Approximate values from a learned model for materials that may not exist (not simulated directly)

Hf7Li2S9 (space group Cmme) | ML-r2SCAN | cohesive energy 5.79 eV/atom
Sr2Ag3In (space group Cm) | ML-r2SCAN+rVV10 | rms Fermi velocity 4.35 ×10⁵ m/s
Co2WZr2 (space group Immm) | ML-r2SCAN | elastic constant (C44) 42.2 GPa
W2Ac2O7 (space group I41/a) | ML-r2SCAN | hole polaron binding 133 meV
In4ZrSr3 (space group P4/mmm) | ML-r2SCAN | mean interband ε2 from 800 to 2500 nm 30.2
TcNb2Ba3O9 (space group P-3m1) | ML-r2SCAN+U | mean phonon frequency 302 cm-1
RbSbIn2O6 (space group Cc) | ML-r2SCAN | elastic constant (C12) 68 GPa
SnHf3 (space group Pm-3n) | ML-r2SCAN | zero point energy 19.8 meV/atom
Rh2CoNb (space group P4/mmm) | ML-r2SCAN | elastic constant (C44) 159.2 GPa
Ba6Mg9Ni13Sn3Pt3W2 (space group P1) | ML-r2SCAN | interband ε2 (2 eV) 17.1
Fe3PtPd4Ba2 (space group P-4m2) | ML-r2SCAN | width of hyperbolic range 0.000 eV
ThPuBa2N4 (space group P2/m) | ML-r2SCAN+SOC | r2SCAN gap with the coupling 0.14 eV